Estimates, from a fitted model

Columns: ML-estimated C_11 [GPa]; ML-estimated modulus of elasticity [gigapascals]
Cd0.6Ge0.4Se: 71 45.7
La0.75Xe0.25 [Fm-3m]: 45.5 36.6
Mg0.01Ca2.99Al0.02Fe1.98Si3O12: 285 221
VNbLi: 149 86
Ir2CdO4: 245 133
Ni2Zn5: 185 141
Au0.2Cu0.8 [Fm-3m]: 185 132
Fe2.925Ca0.081Mg0.069Ga0.2Al1.7Si3O12: 301 232
Fe1.8Cu0.2Ti2S7: 118 80
SiAu: 152 106
Fe5Sc3O12: 282 201
Rb3LuSi2O7: 129 96
Fe0.22Ni0.78 [Fm-3m]: 236 221
Na4Ge23 [Pm-3n]: 100 72
Fe2ErB2C: 324 242
CuIn: 117 91
MoTiHf: 196 122
MgH1.71F0.29: 95 89
Ni0.56Pt0.44: 305 223
Cs2Ge3 [I-4m2]: 36.3 25.9
PbMg0.11Nb0.89O3: 162 113
NiEu: 72 50.0
VHf: 147 85
OsPSn: 282 219